Surrogate-model predictions

Compound, System, Method, Remark, Result
monoclinic ZrO2, 1NN complex of a single Ca atom replacing Zr with an extra O atom between lattice sites, ML-predicted HSE06, shallow levels aren't counted, location of ε(+1/0) above the valence band edge 0.84 eV
baddeleyite-type HfO2, Se on the O sublattice next to substitutional Y on the Hf site, ML-predicted HSE06, shallow levels aren't counted, energy of the +1/-1 transition above the valence band top 2.12 eV